{"compound": "Y3AlSi3Ag3Ir2Pt5", "space_group": "P4mm", "method": "ML-r²SCAN", "net magnetization [μB/atom]": 0.000}